Estimates for ideal, clean interfaces

ML-r²SCAN+rVV10 predicts that R-3m PdCoO2(01-12) on Fm-3m Cu(110) has a work of separation of 2.1 J/m². ML-r²SCAN+rVV10 predicts that tetragonal Cr5B3 (001) on β-W (100) has a work of separation of 6.47 J/m². ML-r²SCAN+rVV10 gives NiAl(110) on TiSi2(001) (C54 structure) (remark: this method has passed no lab check, and failed one on pairs that react) a work of separation of 3.17 J/m². ML-r²SCAN+rVV10 predicts that orthorhombic Cu2SnTe3 (101) on fcc Ag (111) has a work of separation of 1.09 J/m². ML-r²SCAN+rVV10 gives Sr (001) in contact with Ni2Si (100) (remark: this method has passed no lab check, and failed one on pairs that react) a work of separation of 2.11 J/m². ML-r²SCAN+rVV10 gives fcc Al (100) on cubic SrZrO3 (100) (remark: this method failed a lab check: work of separation) a work of separation of 1.41 J/m². ML-r²SCAN+rVV10 predicts that hexagonal LiPd (10-11) on rock-salt LiF (100) (remark: this method failed a lab check: work of separation) has a work of separation of 0.56 J/m². ML-r²SCAN+rVV10 gives hexagonal TiB2 (10-11) on fcc Cu (100) a work of separation of 3.25 J/m². ML-r²SCAN+rVV10 predicts that P63/mmc Sr(10-11) on Pnma Ca2SiO4(110) (remark: this method failed a lab check: work of separation) has a work of separation of 0.66 J/m². ML-r²SCAN+rVV10 predicts that cubic LaZn (110) on hexagonal MoC (10-10) has a work of separation of 3.45 J/m². ML-r²SCAN+rVV10 predicts that δ-Ni2Si (100) on monoclinic TaSb2 (20-1) has a work of separation of 2.57 J/m². ML-r²SCAN+rVV10 predicts that Fm-3m GeTe(110) on Imma Zn2SnO4(010) [spinel (110)] has a work of separation of 1.4 J/m². ML-r²SCAN+rVV10 gives tetragonal CoGa3 (100) on rock-salt GdSb (100) a work of separation of 1.59 J/m². ML-r²SCAN+rVV10 gives 413 MAX phase AlTi4N3 (0001) on orthorhombic CaAg (111) a work of separation of 2.36 J/m². ML-r²SCAN+rVV10 gives P63/mmc Tc(10-11) on P4/mbm Nb3B2(100) a work of separation of 5.35 J/m². ML-r²SCAN+rVV10 gives tetragonal TiSb2 (110) on rhombohedral Ni3S2 (01-12) a work of separation of 2.38 J/m².